Learned estimates of DFT results for materials that may not exist

ML-HSE06 + spin-orbit coupling gives the interface of GaAs$_{1-x}$Sb$_{x}$ (x = 0.75) with In$_{x}$Al$_{1-x}$As (x = 0.4375) on a (001) InP substrate (remark: this method failed a lab check) a conduction band discontinuity ΔE$_{c}$ (positive if higher in the second layer) of -0.06 eV.
ML-r²SCAN gives LaNiAuP$_{2}$ (C2/m) a rigidity modulus of 43.3 GPa.
ML-HSE06 gives H24C22Br3N3 (C2/c) an estimated band gap E$_{g}$ of 3.85 eV.
ML-r2SCAN+rVV10 with HSE06 band edges gives Sr on S's site in LiSrGdS3 (C2/m) (in the growth that favours it most) (remark: further charges may be stable) an E$_{form}$ (E$_{F}$ at midgap) of 1.55 eV.
ML-r2SCAN+rVV10 with HSE06 band edges gives Ga(010) on Si3N4(10−10) (α-silicon nitride structure) an electron injection barrier of 3.75 eV.
ML-r²SCAN predicts that Bi3CuS5 (C2/m) has an E$_{form}$ of -0.36 eV atom⁻¹.
ML-r²SCAN gives non-crystalline Ge$_{0.53}$Sr$_{0.28}$Ta$_{0.12}$Mg$_{0.07}$O$_{1.06}$N$_{0.433}$ (remark: a learned potential made the glass) a formation energy of -2.07 eV atom⁻¹.
ML-r²SCAN predicts that YRhGa3Ge (Cmcm) has a K$_{0}$ of 100 GPa.
ML-r2SCAN with HSE06 band edges predicts that P on La's site in BaLaMgZnP3 (P63/mmc) (in the growth that favours it most) (remark: further charges may be stable) has an E$_{form}$ (E$_{F}$ at midgap) of 2.48 eV.
ML-r2SCAN with HSE06 band edges gives Hf$_{5}$Si$_{3}$ on a silicon(100) substrate, with Pd segregated at the interface (remark: this method failed a lab check) an electron injection barrier of 0.41 eV.
ML-r2SCAN+U predicts that FeSb$_{2}$MoW$_{2}$O$_{12}$ (I4$_{1}$md) has an estimated band gap E$_{g}$ of 1.12 eV.
ML-r2SCAN+rVV10 with HSE06 band edges predicts that cobalt aluminide (110) on calcium oxide (110) (rock salt type) has an electron injection barrier of 1.98 eV.